Q: What does ML-DFT-HSE06 give for the (10-10) surface of trigonal Bi2Co4Cr3F36Li9 [P31c, #159] (from the bulk band edges)?
A: The VBM depth below vacuum is 8.24 eV.

Task: estimate the ML-DFT-r2SCAN result for the (001) surface of orthorhombic CaCu2O4 [Pmna, #53] (from the bulk band edges).
Answer: VBM depth below vacuum 6.91 eV

Q: What does ML-r2SCAN+U give for the (101) surface of Ra3Fe2O6 [I4/mmm] (from the bulk band edges)?
A: The VBM depth below vacuum is 4.04 eV.

Task: estimate the ML-r2SCAN+rVV10 result for the (010) surface of triclinic Ge3O12PS3Sb6 [P-1, #2] (from the bulk band edges).
Answer: VBM depth below vacuum 5.54 eV

Q: What does ML-DFT-HSE06 give for the (100) surface of orthorhombic FeSO4·2H2O [Pccn, #56] (from the bulk band edges)?
A: The VBM depth below vacuum is 6.21 eV.

Task: estimate the ML-DFT-r2SCAN result for the (11-22) surface of hexagonal O6SbScTi [P6_322, #182] (from the bulk band edges).
Answer: VBM depth below vacuum 7.64 eV

Task: estimate the ML-r2SCAN+U result for the (11-20) surface of rhombohedral Mo7O30Y7 [R-3, #148] (from the bulk band edges).
Answer: VBM depth below vacuum 5.16 eV

Task: estimate the ML-DFT-r2SCAN result for the (100) surface of Zn5TeS4 [I-4m2] (from the bulk band edges).
Answer: VBM depth below vacuum 5.55 eV

Task: estimate the ML-DFT-HSE06 result for the (110) surface of tetragonal BaO7Sn2Sr2 [P4_2/mnm, #136] (from the bulk band edges).
Answer: VBM depth below vacuum 6.49 eV

Q: What does ML-DFT-r2SCAN give for the (10-1) surface of monoclinic CaO6Ta2 [C2/m, #12] (from the bulk band edges)?
A: The VBM depth below vacuum is 7.64 eV.

Task: estimate the ML-DFT-r2SCAN result for the (001) surface of Ag2BiO4 [P43] (from the bulk band edges).
Answer: VBM depth below vacuum 5.71 eV

Task: estimate the ML-DFT-HSE06 result for the (010) surface of C7H7NO5U [P21/c] (from the bulk band edges).
Answer: VBM depth below vacuum 7.37 eV

Task: estimate the ML-DFT-HSE06 result for the (010) surface of C10H11N3O [Cc] (from the bulk band edges).
Answer: VBM depth below vacuum 5.82 eV

Task: estimate the ML-DFT-HSE06 result for the (021) surface of C10H17NO3 [P21] (from the bulk band edges).
Answer: VBM depth below vacuum 6.37 eV

Q: What does ML-r2SCAN+rVV10 give for the (11-21) surface of trigonal F6InLiZn [P321, #150] (from the bulk band edges)?
A: The VBM depth below vacuum is 9.63 eV.

Q: What does ML-DFT-HSE06 give for the (011) surface of orthorhombic BaCa2O7Si2 [Pnma, #62] (from the bulk band edges)?
A: The VBM depth below vacuum is 5.86 eV.

Task: estimate the ML-DFT-r2SCAN result for the (001) surface of orthorhombic Ge3N7PSr2 [Cmce, #64] (from the bulk band edges).
Answer: VBM depth below vacuum 4.98 eV

Q: What does ML-r2SCAN+rVV10 give for the (11-20) surface of trigonal ordered CdTe0.8Se0.2 [P3m1, #156] (from the bulk band edges)?
A: The VBM depth below vacuum is 5.46 eV.

Task: estimate the ML-DFT-r2SCAN result for the (011) surface of orthorhombic IS8Si2Tm3 [Pnn2, #34] (from the bulk band edges) (remark: 4f levels left out).
Answer: VBM depth below vacuum 6.83 eV

Q: What does ML-DFT-r2SCAN give for the (110) surface of tetragonal GaMg2N4P [I-4, #82] (from the bulk band edges)?
A: The VBM depth below vacuum is 5.61 eV.

Task: estimate the ML-DFT-r2SCAN result for the (011) surface of orthorhombic BaFGdO2 [Imma, #74] (from the bulk band edges).
Answer: VBM depth below vacuum 3.90 eV

Q: What does ML-DFT-HSE06 give for the (100) surface of half-Heusler NiSiTi (from the bulk band edges)?
A: The VBM depth below vacuum is 4.71 eV.

Task: estimate the ML-r2SCAN+rVV10 result for the (010) surface of SrSnNa2 [P21/c] (from the bulk band edges).
Answer: VBM depth below vacuum 2.66 eV

Q: What does ML-DFT-HSE06 give for the (0001) surface of YHSe [P-6m2] (from the bulk band edges)?
A: The VBM depth below vacuum is 6.42 eV.

Task: estimate the ML-DFT-r2SCAN result for the (0001) surface of LiZn2VMoO8 [R3] (from the bulk band edges).
Answer: VBM depth below vacuum 7.97 eV

Q: What does ML-r2SCAN+rVV10 give for the (110) surface of triclinic Al4As2Se9Si2 [P-1, #2] (from the bulk band edges)?
A: The VBM depth below vacuum is 5.64 eV.

Task: estimate the ML-DFT-HSE06 result for the (0001) surface of Ca3Cu2Zn2P4 [P-3m1] (from the bulk band edges).
Answer: VBM depth below vacuum 3.85 eV

Task: estimate the ML-DFT-r2SCAN result for the (10-10) surface of hexagonal La4O13Si3Yb [P6_3, #173] (from the bulk band edges).
Answer: VBM depth below vacuum 2.57 eV

Q: What does ML-DFT-HSE06 give for the (01-111) surface of La3NdN4 [R-3m] (from the bulk band edges) (remark: 4f levels left out)?
A: The VBM depth below vacuum is 2.98 eV.

Task: estimate the ML-DFT-HSE06 result for the (01-11) surface of trigonal ILi [P-3m1, #164] (from the bulk band edges).
Answer: VBM depth below vacuum 6.81 eV

Q: What does ML-DFT-HSE06 give for the (0001) surface of trigonal O6TbTeY [P-31c, #163] (from the bulk band edges) (remark: 4f levels left out)?
A: The VBM depth below vacuum is 8.39 eV.

Task: estimate the ML-r2SCAN+U result for the (110) surface of MnTaWO6 [P42nm] (from the bulk band edges).
Answer: VBM depth below vacuum 6.11 eV